# Properties predicted by machine learning for real and hypothetical materials (not simulated directly)

compound; space group; system; functional; remark; result
Sr0.5Pb0.5SnO3–PbZr0.75Hf0.25O3 heterointerface (substrate: K0.5Na0.5TaO3(001)); -; -; an ML model of a dielectric-dependent hybrid+SOC; this method failed a lab check; barrier height for electrons going from Sr0.5Pb0.5SnO3 to PbZr0.75Hf0.25O3 -0.13 eV
S in Ir at 700 K; -; -; ML-r2SCAN; -; intergranular segregation free energy -1.84 eV
Fm-3m Cs2TeCl6(110) on Fd-3m Si(100); -; -; ML-r2SCAN+rVV10 with HSE06 band edges; -; barrier height for holes going from Cs2TeCl6 to Si -1.67 eV
amorphous TeTaOx (Te:Ta = 60:40); -; -; ML-r2SCAN; a learned potential made the glass; predicted electronic band gap taking tail states into account 2.73 eV
film of Er3Si5 on aluminum antimonide (110); -; -; ML-r2SCAN; -; interface energy E_int 0.26 J m-2
Sc2Co3Si; P63/mmc; (10-12) facet; ML-r2SCAN; -; E_surf 2.00 J m-2
ordered ZnSe0.75S0.25; R3m; Li replacing Zn (Li_Zn); ML-r2SCAN with HSE06 band edges; further charges may be stable; charge-state transition level (0/-) referenced to the VBM 0.11 eV
niobium ditelluride (20-1) [C2/m]/zinc rhodium oxide (111) [Fd-3m] junction; -; -; ML-r2SCAN+rVV10; this method failed a lab check; ideal work of separation (W_sep) 1.21 J m-2
zirconia/largely disordered LaMg interface, interfacial oxygen 4.5 nm⁻²; -; -; ML-r2SCAN; a learned potential made the glass; work of separation with slabs frozen at the interface geometry 4.04 J m-2
Ima2 Sr2In2O5(100) on Pmn21 Cu2CdSiS4(010); -; -; ML-r2SCAN+rVV10; this method failed a lab check; ideal work of separation (W_sep) 1.15 J m-2
MgSO4·11H2O; P-1; (1-10) surface; ML-r2SCAN+rVV10; -; E_surf 0.35 J m-2
1L hafnium disulfide contacted by PtTe; -; -; ML-r2SCAN+rVV10; -; unrelaxed interfacial cleavage energy 0.28 J m-2